Output of a DFT surrogate for real and hypothetical materials (not calculations).

an ML model of a dielectric-dependent hybrid with spin–orbit coupling run on KTaO₃/Ba₀.₅Sr₀.₅ZrO₃ (substrate: SrSnO₃(001)) (remark: this method failed a lab check) finished: valence-band edge of KTaO₃ above that of Ba₀.₅Sr₀.₅ZrO₃ = 0.35 eV
ML-HSE06 hybrid DFT run on hexagonal AlN (space group P6₃mc), substitutional C on the N site (C_{N}) (remark: further charges may be stable) finished: (+/0) thermodynamic transition level above the valence band edge = 0.77 eV